ML-r²SCAN+U gives GdTiSiO5 in No. 55 a bulk modulus of 172 GPa. ML-r²SCAN gives Pr4AlSi3 in Pmm2 a bulk modulus of 72 GPa.